Estimated by a model fitted to DFT

According to ML-predicted HSE, a complex of Se at the O position and Mo at the Hf position in ferroelectric orthorhombic hafnia has an E$_{b}$ ((Mo$_{\mathrm{Hf}}$-Se$_{\mathrm{O}}$)[1+] formed from Mo$_{\mathrm{Hf}}$[1+] + Se$_{\mathrm{O}}$[0], positive if bound) of 0.68 eV.
At the ML-estimated HSE level, a complex of a F interstitial defect and Cd at the Ge position in zinc blende SiGe (alloy in an ordered configuration) shows an E$_{b}$ (neutral defects, positive if bound) of 1.38 eV.
At the estimated HSE level, a complex of a Cu interstitial defect and a substitutional Al impurity in diamond-cubic germanium in Fd-3m shows an E$_{b}$ (Fermi energy at the conduction band edge, positive if bound) of 0.42 eV.
According to ML-estimated HSE, a complex of a Si vacancy defect and N at the O position in quartz (silica) in P3$_{2}$21 has an E$_{b}$ (Fermi energy at mid-gap, positive if bound) of 3.27 eV.
At the ML-estimated HSE level, a complex of a Si vacancy defect and Ca at the Si position in beta-silicon nitride shows an E$_{b}$ ((Ca$_{\mathrm{Si}}$-v$_{\mathrm{Si}}$)[2-] formed from Ca$_{\mathrm{Si}}$[1-] + v$_{\mathrm{Si}}$[1-], positive if bound) of 1.94 eV.
At the surrogate HSE level, Ta on Ga's site next to a vacancy of As in CuAu-I ordered InGaAs2 in P-4m2 (an ordered alloy) shows an E$_{b}$ ((Ta$_{\mathrm{Ga}}$-v$_{\mathrm{As}}$)[1+] formed from Ta$_{\mathrm{Ga}}$[0] + v$_{\mathrm{As}}$[1+], positive if bound) of 0.5 eV.
At the surrogate HSE level, a complex of a Co interstitial defect and a B vacancy defect in c-boron arsenide shows an E$_{b}$ ((v$_{\mathrm{B}}$-Co$_{\mathrm{i}}$)[1-] formed from v$_{\mathrm{B}}$[2-] + Co$_{\mathrm{i}}$[1+], positive if bound) of 2.36 eV.
According to ML-HSE, a complex of a Mn interstitial defect and an O vacancy defect in rutile titanium dioxide in P4$_{2}$/mnm has an E$_{b}$ ((v$_{\mathrm{O}}$-Mn$_{\mathrm{i}}$)[0] formed from v$_{\mathrm{O}}$[0] + Mn$_{\mathrm{i}}$[0], positive if bound) of 0.54 eV.
At the surrogate HSE level, a complex of a N interstitial defect and a K interstitial defect in diamond cubic silicon shows an E$_{b}$ (Fermi energy at mid-gap, positive if bound) of 0.91 eV.
According to ML-estimated HSE, a complex of Si at the O position and Ba at the Ti position in antiferrodistortive STO has an E$_{b}$ ((Ba$_{\mathrm{Ti}}$-Si$_{\mathrm{O}}$)[3-] formed from Ba$_{\mathrm{Ti}}$[2-] + Si$_{\mathrm{O}}$[1-], positive if bound) of 0.07 eV.
At the ML-estimated HSE level, Fe on Ga's site next to Ta on Ga's site in zinc-blende GaAs in F-43m shows an E$_{b}$ ((Fe$_{\mathrm{Ga}}$-Ta$_{\mathrm{Ga}}$)[0] formed from Fe$_{\mathrm{Ga}}$[1-] + Ta$_{\mathrm{Ga}}$[1+], positive if bound) of 0.43 eV.
According to ML-HSE, Cl on O's site next to Mg on In's site in bixbyite In2O3 in Ia-3 has an E$_{b}$ ((Cl$_{\mathrm{O}}$-Mg$_{\mathrm{In}}$)[0] formed from Cl$_{\mathrm{O}}$[1+] + Mg$_{\mathrm{In}}$[1-], positive if bound) of 0.85 eV.
At the surrogate HSE level, Be on In's site next to Ti on In's site in InGaZnO4 in P2/m (an ordered alloy) shows an E$_{b}$ (neutral defects, positive if bound) of 2.64 eV.
At the estimated HSE level, a complex of a P vacancy defect and Sn at the Ga position in 3C-gallium phosphide shows an E$_{b}$ ((Sn$_{\mathrm{Ga}}$-v$_{\mathrm{P}}$)[2-] formed from Sn$_{\mathrm{Ga}}$[1+] + v$_{\mathrm{P}}$[3-], positive if bound) of 1.91 eV.
According to ML-HSE, Y on Ga's site next to interstitial Ga in wurtzite GaN in P63mc has an E$_{b}$ ((Y$_{\mathrm{Ga}}$-Ga$_{\mathrm{i}}$)[3+] formed from Y$_{\mathrm{Ga}}$[0] + Ga$_{\mathrm{i}}$[3+], positive if bound) of 1 eV.
At the estimated HSE level, a complex of O at the P position and La at the In position in zinc blende indium phosphide in F-43m shows an E$_{b}$ (neutral defects, positive if bound) of 0.73 eV.
According to ML-HSE, a complex of a C interstitial defect and Nb at the La position in hexagonal lanthana in P-3m1 has an E$_{b}$ ((Nb$_{\mathrm{La}}$-C$_{\mathrm{i}}$)[2+] formed from Nb$_{\mathrm{La}}$[2+] + C$_{\mathrm{i}}$[0], positive if bound) of 1.31 eV.
According to surrogate HSE, O on Se's site next to interstitial Be in 2H-WSe2 in P63/mmc has an E$_{b}$ ((O$_{\mathrm{Se}}$-Be$_{\mathrm{i}}$)[0] formed from O$_{\mathrm{Se}}$[0] + Be$_{\mathrm{i}}$[0], positive if bound) of 0.27 eV.
According to ML-predicted HSE, a complex of a Na interstitial defect and Zn at the W position in 2H-tungsten disulfide has an E$_{b}$ (neutral defects, positive if bound) of 1.94 eV.
At the ML-estimated HSE level, a complex of Zr at the Sn position and Cd at the Sn position in rutile tin dioxide shows an E$_{b}$ ((Cd$_{\mathrm{Sn}}$-Zr$_{\mathrm{Sn}}$)[2-] formed from Cd$_{\mathrm{Sn}}$[2-] + Zr$_{\mathrm{Sn}}$[0], positive if bound) of 0.29 eV.
According to ML-estimated HSE, a complex of an Al vacancy defect and Te at the N position in wurtzite aluminum nitride has an E$_{b}$ ((Te$_{\mathrm{N}}$-v$_{\mathrm{Al}}$)[2+] formed from Te$_{\mathrm{N}}$[1+] + v$_{\mathrm{Al}}$[1+], positive if bound) of 5.34 eV.
According to surrogate HSE, a complex of a Zn vacancy defect and Ta at the Zn position in wurtzite zinc oxide has an E$_{b}$ (neutral defects, positive if bound) of 5.32 eV.